Learned estimates of DFT results for real and hypothetical materials

With ML-r2SCAN+rVV10 and r2SCAN, we obtain for RbS2Sm (space group R-3m) a strongest infrared line's intensity of 1196 km/mol.
Calculations on AsGaMg2N4 (space group Pmn21) with ML-r²SCAN yield a strongest infrared line's intensity of 1212 km/mol.
With ML-r2SCAN+U and HSE06, we obtain for CoO6Rb2Se2 (space group C2/m) a strongest infrared line's intensity of 1727 km/mol.
With ML-r²SCAN, we obtain for lithium perchlorate (space group F-43m) a strongest infrared line's intensity of 1837 km/mol.
With ML-r2SCAN and HSE06, we obtain for CaHfIrO6 (space group P-31c) a strongest infrared line's intensity of 4271 km/mol.
Calculations on AuAlTe2 (space group Ibam) with ML-r2SCAN+rVV10 and r2SCAN yield a strongest infrared line's intensity of 382 km/mol.
With ML-r²SCAN, we obtain for GaNaO6Pb2 (space group C2/c) a strongest infrared line's intensity of 973 km/mol.
With ML-r²SCAN, we obtain for Be3Ce2Hg2O8 (space group P63mc) a strongest infrared line's intensity of 3454 km/mol.